Surrogate-model predictions

| Formula | Space group | Case | Theory | Remark | Result |
|---|---|---|---|---|---|
| β-Ga2O3 | - | Sb_Ga-Cl_i complex | ML-predicted HSE06 | shallow levels aren't counted | distance of the +2/+1 level below the conduction band 1.56 eV |
| wurtzite GaN | - | substitutional Ca on the Ga sublattice next to a N_i interstitial | ML-estimated HSE06 | shallow levels aren't counted | CBM-referenced depth of ε(0/-1) 0.72 eV |
| hexagonal BN | - | La on B's site next to interstitial K | ML-HSE06 | shallow levels aren't counted | +1/0 level below the conduction band minimum 1.65 eV |
| bulk 2H-MoS2 | - | F_S-Se_S complex | ML-predicted HSE06 | shallow levels aren't counted | depth of the +1/0 level below the CBM 0.9 eV |
| cubic BAs | F-43m | interstitial Fe next to interstitial vanadium (V, which isn't a vacancy) | ML-estimated DFT-HSE06 | shallow levels aren't counted | transition level ε(2+/1+) measured down from the CBM 1.47 eV |
| MgO | Fm-3m | Ge_Mg-Fe_i complex | ML-HSE06 | shallow levels aren't counted | transition level below conduction band (+2/+1) 2.95 eV |
| monoclinic HfO2 | P21/c | one Mo atom in place of a host Hf atom paired with a single Si atom replacing Hf at nearest-neighbour distance | surrogate HSE06 | shallow levels aren't counted | ε(-1/-2) measured down from the conduction band edge 0.84 eV |
| HfSiO4 | I41/amd | 1NN complex of interstitial Be with the Mg_Si substitutional defect | ML-HSE06 | shallow levels aren't counted | E_C − ε(+1/0) 6.54 eV |